* ZnS(0001)B (P6<sub>3</sub>mc) [4H polytype]/Si<sub>3</sub>N<sub>4</sub>(10-10) (P31c) interface: ML-r²SCAN+rVV10 interface dipole -0.02 eV
* Ni-Pd compound NiPd<sub>2</sub> (I4/mmm, tetragonal): ML-r2SCAN (remark: probably metallic, and in good metals electrons carry most of the heat) minimum lattice thermal conductivity 0.99 W/(m K)